Rough figures, taken from calculations and perturbed at random.

[approximate hybrid DFT (HSE06)] The binding energy (positive if bound) for neutral pair from neutral constituents for an Al dopant on a Sn site complexed with a Sb dopant on a Sn site in tetragonal rutile tin(IV) oxide is 2.82 eV.
The binding energy (positive if bound) for neutral pair from neutral constituents that approximate hybrid DFT (HSE06) assigns to a Mg dopant on a B site complexed with a B vacancy defect in hexagonal boron nitride (remark: Mg_B–v_B(0) can rearrange into a lower defect; Mg_B–v_B(0) has rearranged away from the named sites; Mg_B–v_B can rearrange into a lower defect; v_B can rearrange into a lower defect) is 3.61 eV.
Approximate hybrid DFT (HSE06) binding energy (positive if bound) for neutral pair from neutral constituents for a Ca dopant on a Ga site complexed with a Cl dopant on an O site in beta-gallium sesquioxide (#12): 4.0 eV.
The approximate hybrid DFT (HSE06) prediction for the binding energy (positive if bound) for neutral pair from neutral constituents of a La dopant on an Al site complexed with a Si dopant on an Al site in α-aluminum(III) oxide is about 0.18 eV.
Here the binding energy (positive if bound) for neutral pair from neutral constituents for a C dopant on a N site complexed with interstitial H in wurtzite aluminium nitride (#186) is given by approximate hybrid DFT (HSE06) as 4.4 eV.
In this work, the binding energy (positive if bound) for neutral pair from neutral constituents for a Ge dopant on an In site complexed with interstitial F in bixbyite diindium trioxide (remark: Ge_In–F_i can rearrange into a lower defect; F_i can rearrange into a lower defect) at the approximate hybrid DFT (HSE06) level is 1.88 eV.
Here the binding energy (positive if bound) for neutral pair from neutral constituents for As on Si's site next to Ge on Si's site in diamond cubic Si (Fd-3m) is given by approximate hybrid DFT (HSE06) as 0.4 eV.
For reference, the approximate hybrid DFT (HSE06) binding energy (positive if bound) for neutral pair from neutral constituents for In on Ga's site next to interstitial Be in wurtzite GaN (P63mc) is about 0.14 eV.
In approximate hybrid DFT (HSE06), the binding energy (positive if bound) for neutral pair from neutral constituents associated with an Al dopant on a Zr site complexed with a Ta dopant on a Hf site in ordered Hf₀.₅Zr₀.₅O₂ (#7, an ordered alloy) is 4.20 eV.
Note on N on O's site next to Si on Ga's site in beta-Ga2O3 (C2/m): binding energy (positive if bound) for neutral pair from neutral constituents with approximate hybrid DFT (HSE06) is 2.5 eV.
The approximate hybrid DFT (HSE06) value of the binding energy (positive if bound) for neutral pair from neutral constituents for a Li dopant on a Ga site complexed with a Si dopant on a Ga site in wurtzite gallium mononitride (#186) is about 3.2 eV.
The approximate hybrid DFT (HSE06) result for the binding energy (positive if bound) for neutral pair from neutral constituents of a F dopant on a S site complexed with a P dopant on a S site in 2H-moly disulfide (#194) is about 0.97 eV.
Within approximate hybrid DFT (HSE06), the binding energy (positive if bound) for neutral pair from neutral constituents for a Ga dopant on a Cd site complexed with interstitial H in cubic cadmium(II) telluride comes to about 1.70 eV.
What does approximate hybrid DFT (HSE06) give for the binding energy (positive if bound) for neutral pair from neutral constituents of an Ag dopant on a Zn site complexed with an Al dopant on a Zn site in cubic zinc monosulfide? about 3.61 eV.
Applied to interstitial F complexed with interstitial H in germanium-I, approximate hybrid DFT (HSE06) gives the binding energy (positive if bound) for neutral pair from neutral constituents as 2.06 eV.
For a S dopant on a P site complexed with a Si dopant on an In site in zinc-blende indium monophosphide (#216), the binding energy (positive if bound) for neutral pair from neutral constituents expected from approximate hybrid DFT (HSE06) is about -0.69 eV.
